Surrogate-model predictions

At the ML-r2SCAN+rVV10 level, a BaSnO3(100)/InOF(101) junction shows a work of separation of 1.2 J m⁻².
According to ML-r2SCAN+rVV10, a Zr5Si3(10-11)/KErS2(10-14) junction (remark: this method failed a lab check: work of separation) has a work of separation of 1.3 J m⁻².
According to ML-r2SCAN+rVV10, P4/nmm SnO(001) on F-43m AlP(100) has a work of separation of 0.7 J m⁻².
At the ML-r2SCAN+rVV10 level, Pm-3m SrHg(110) on I4/m Ti5Se4(100) shows a work of separation of 1 J m⁻².
According to ML-r2SCAN+rVV10, Fm-3m Pt(111) on Pnma BaCu2S2(001) (remark: this method failed a lab check: work of separation) has a work of separation of 2.3 J m⁻².
According to ML-r2SCAN+rVV10, a LaPd3(100)/Ca3SnO(100) junction (remark: this method failed a lab check: work of separation) has a work of separation of 1.5 J m⁻².
According to ML-r2SCAN+rVV10, Fd-3m YNi2(100) on Pm-3n Nb3Te(110) has a work of separation of 3.6 J m⁻².
According to ML-r2SCAN+rVV10, P-3m1 SrMg2As2(0001) on P-3m1 Sm2O2S(01-11) has a work of separation of 0.8 J m⁻².
At the ML-r2SCAN+rVV10 level, a Ti5Si3(10-10)/Sr2GeSe4(100) junction (remark: this method failed a lab check: work of separation) shows a work of separation of 2.3 J m⁻².
At the ML-r2SCAN+rVV10 level, Fm-3m ZrN(100) on Immm Na2PtO2(010) (remark: this method failed a lab check: work of separation) shows a work of separation of 1.7 J m⁻².
According to ML-r2SCAN+rVV10, a TaO2(100)/AlAsO4(01-12) junction (remark: this method failed a lab check: work of separation) has a work of separation of 1.8 J m⁻².
At the ML-r2SCAN+rVV10 level, an Ag2GeS3(110)/SrF2(111) junction shows a work of separation of 0.4 J m⁻².
At the ML-r2SCAN+rVV10 level, P63/mmc BaNiO3(11-20) on P42/mcm AgTaF6(001) shows a work of separation of 1 J m⁻².
At the ML-r2SCAN+rVV10 level, a TiW(110) [bcc (110)]/LuMg(100) junction shows a work of separation of 3 J m⁻².
At the ML-r2SCAN+rVV10 level, an InGaAs2(001) [zincblende (100)]/ZnSiAs2(101) junction shows a work of separation of 1.3 J m⁻².
According to ML-r2SCAN+rVV10, Pm-3m YPd3(111) on Fm-3m Al(100) has a work of separation of 3.1 J m⁻².